Compound & Space group & System & Theory & Remark & Result \\
\hline
triclinic Sn₂Ag₃Al₃Zr₈Ca₃ & P1 & - & ML-DFT-r2SCAN & - & heat of formation -0.3 eV per atom \\
hexagonal RuCr₃Nb₂ & P6₃/mmc & Cr_Ru + Ru_Cr antisite pair, charge: 0 & ML-DFT-r2SCAN & - & antisite pair formation energy (nearby sites) 0.0 eV \\
rhombohedral InGeO₃ & R3̄ & - & ML-r2SCAN and HSE06 & - & low-frequency dielectric constant 10 \\
Ba3Sn3Pt2Au & P-62m & - & ML-DFT-r2SCAN & - & bulk elastic modulus 57 GPa \\
Na3LiMg2Si2Te8 & I-42m & (102) surface & ML-r2SCAN+rVV10 & - & surface energy 0.4 J m-2 \\
Pb(111) bonded to KBr(110) (rock salt type) & - & - & ML-r2SCAN+rVV10 with HSE06 band edges & - & Φ_Bn 2.4 eV \\
trigonal Pd₃Ni₈Sb₄ & P3m1 & - & ML-DFT-r2SCAN & - & shear elastic modulus 41 GPa \\
amorphous Hf86Co9Si5 oxide & - & - & ML-r2SCAN+rVV10 & a learned potential made the glass & E-modulus 143 GPa \\
Th5Ba3 & P63/mcm & (0001) surface & ML-DFT-r2SCAN & - & electron work function 2.7 eV \\
rhombohedral Au₃Mo₃NiS₅ & R3 & - & ML-DFT-r2SCAN & - & bulk elastic modulus 109 GPa \\
Si0.875Sn0.125/Si0.25Ge0.75 on InP(110) & - & - & ML-HSE06 + spin-orbit coupling & this method failed a lab check & CBM of Si₀.₂₅Ge₀.₇₅ relative to Si₀.₈₇₅Sn₀.₁₂₅ 0.0 eV \\
triclinic Ag₂Cu₃B₅Te₁₀ & P1̄ & tellurium interstitial, in the growth that favours it most & ML-r2SCAN with HSE06 band edges & further charges may be stable & formation energy for E_F in the middle of the band gap 1.7 eV \\
Ge₃₈Sb₅Se₃₆Te₂₁ glass & - & - & ML-r2SCAN+rVV10 & a learned potential made the glass & E-modulus 24 GPa \\
tetragonal InNi₄Sc₅ & P4/mmm & - & ML-DFT-r2SCAN & - & bulk elastic modulus 102 GPa \\
β-AlInₓGa₁₋ₓO₃ (x = 0.25)/β-(InₓGa₁₋ₓ)₂O₃ (x = 0.125) heterostructure, coherently strained to (2̄01)-oriented β-Al₀.₇₅In₀.₂₅GaO₃ & - & - & an ML model of a dielectric-dependent hybrid + spin-orbit coupling & this method failed a lab check & VBM of β-AlIn₀.₂₅Ga₀.₇₅O₃ relative to β-In₀.₂₅Ga₁.₇₅O₃ -0.2 eV \\
GaP/Al0.3125Ga0.6875P on GaAs(001) & - & - & ML-HSE06 + spin-orbit coupling & this method failed a lab check & CBM of Al₀.₃₁₂₅Ga₀.₆₈₇₅P relative to GaP -0.1 eV \\